Surrogate-model predictions

When the Sr–P complex (Sr(Hf)–P(O)) in HZO (space group No. 7) (ordered alloy phase) is calculated with ML-HSE06 hybrid DFT, the complex binding energy (positive = bound) for EF at the CBM is -0.37 eV. When the Na–vacancy complex (Na(i)–Va(Si)) in 4H-silicon carbide is calculated with ML-HSE06 hybrid DFT, the complex binding energy (positive = bound) for Va(Si)′ + Na(i)• -> (Va(Si)–Na(i))× is 1.84 eV. When the P–Cl complex (P(O)–Cl(O)) in monoclinic zirconia is calculated with estimated HSE06 hybrid DFT, the complex binding energy (positive = bound) for neutral defects is 3.05 eV. When interstitial Be next to interstitial Na in wurtzite GaN (space group P63mc) is calculated with ML-predicted HSE06 hybrid DFT, the complex binding energy (positive = bound) for neutral defects is -0.13 eV. When the Cl–Ag complex (Cl(Si)–Ag(Si)) in silicon is calculated with ML-HSE06 hybrid DFT, the complex binding energy (positive = bound) for EF at midgap is 2.73 eV. When Cd on Al's site next to O on N's site in wurtzite AlN (space group P63mc) is calculated with ML-HSE06 hybrid DFT, the complex binding energy (positive = bound) for Cd(Al)× + O(N)• -> (Cd(Al)–O(N))• is 0.51 eV. When the Si–Na complex (Si(Hf)–Na(Hf)) in ferroelectric orthorhombic hafnium oxide is calculated with estimated HSE06 hybrid DFT, the complex binding energy (positive = bound) for Na(Hf)′ + Si(Hf)× -> (Na(Hf)–Si(Hf))′ is 1.45 eV. When the H–Ni complex (H(i)–Ni(Zn)) in zinc oxide is calculated with ML-predicted HSE06 hybrid DFT, the complex binding energy (positive = bound) for EF at the VBM is -0.09 eV. When N on O's site next to Sn on Al's site in α-Al2O3 (space group R-3c) is calculated with ML-HSE06 hybrid DFT, the complex binding energy (positive = bound) for N(O)′ + Sn(Al)′ -> (N(O)–Sn(Al))′′ is -0.38 eV. When the Li–W complex (Li(i)–W(In)) in bixbyite indium oxide is calculated with ML-HSE06 hybrid DFT, the complex binding energy (positive = bound) for EF at the CBM is -0.61 eV. We ran estimated HSE06 hybrid DFT on the W–La complex (W(S)–La(W)) in tungstenite (tungsten disulfide) (space group No. 194) and found that its complex binding energy (positive = bound) for EF at midgap is 0.15 eV. When the vacancy–Al complex (Va(As)–Al(Ga)) in gallium arsenide is calculated with estimated HSE06 hybrid DFT, the complex binding energy (positive = bound) for neutral defects is 0.25 eV. When the Se–La complex (Se(O)–La(Hf)) in hafnon (hafnium silicate) is calculated with estimated HSE06 hybrid DFT, the complex binding energy (positive = bound) for La(Hf)′ + Se(O)• -> (La(Hf)–Se(O))× is 0.71 eV. We ran surrogate HSE06 hybrid DFT on the Fe–Ge complex (Fe(i)–Ge(Ga)) in gallium phosphide and found that its complex binding energy (positive = bound) for neutral defects is 0.03 eV. We ran surrogate HSE06 hybrid DFT on the Be–Al complex (Be(B)–Al(B)) in c-boron arsenide and found that its complex binding energy (positive = bound) for Al(B)× + Be(B)′ -> (Al(B)–Be(B))′ is -0.03 eV. We ran ML-HSE06 hybrid DFT on I on O's site next to interstitial H in alpha-quartz SiO2 (space group P3221) and found that its complex binding energy (positive = bound) for EF at the CBM is 0.75 eV. We ran ML-predicted HSE06 hybrid DFT on the Li–Ga complex (Li(i)–Ga(i)) in β-gallium oxide (space group No. 12) and found that its complex binding energy (positive = bound) for EF at the CBM is -0.02 eV. We ran ML-predicted HSE06 hybrid DFT on the Mo–Ga complex (Mo(B)–Ga(B)) in h-boron nitride and found that its complex binding energy (positive = bound) for Ga(B)× + Mo(B)• -> (Ga(B)–Mo(B))• is 0.41 eV. When Ca on Sn's site next to Zr on Sn's site in rutile SnO2 (space group P42/mnm) is calculated with ML-HSE06 hybrid DFT, the complex binding energy (positive = bound) for neutral defects is 0.56 eV. We ran ML-estimated HSE06 hybrid DFT on the Ni–Fe complex (Ni(i)–Fe(Ge)) in rutile germanium dioxide (space group No. 136) and found that its complex binding energy (positive = bound) for Fe(Ge)′ + Ni(i)× -> (Fe(Ge)–Ni(i))′ is 0.57 eV. When the Cu–Ca complex (Cu(i)–Ca(Si)) in zircon-type ZrSiO4 is calculated with ML-predicted HSE06 hybrid DFT, the complex binding energy (positive = bound) for Ca(Si)′′ + Cu(i)•• -> (Ca(Si)–Cu(i))× is 2.23 eV. When the O–Zn complex (O(i)–Zn(Ge)) in germanium is calculated with ML-predicted HSE06 hybrid DFT, the complex binding energy (positive = bound) for neutral defects is 0.21 eV.